# Surrogate-model predictions

Calculations on Ga₀.₆Zr₀.₄O₁.₂₄N₀.₃₁/ML WS₂ with ML-r2SCAN with hybrid band edges (remark: a learned potential made the glass; this method failed a lab check) yield a barrier height for electrons going from WS₂ to Ga₀.₆Zr₀.₄O₁.₂₄N₀.₃₁ of 0.92 eV.
With ML-r2SCAN on a learned potential's paths, we obtain for O migration by the vacancy mechanism in SnCoO3 [P4mm] (charge: -2, path: the easiest) an activation energy for migration of 0.76 eV.